# ML estimates for known or invented materials (not first-principles results)

With ML-r²SCAN+rVV10, we obtain for AgSnS2Cl (C2/m, No. 12) an energy separation ΔE to the next valence band of 0.164 eV.

With ML-r2SCAN, we obtain for Si3BC3P (R3m, No. 160) an energy separation ΔE to the next valence band of 0.005 eV.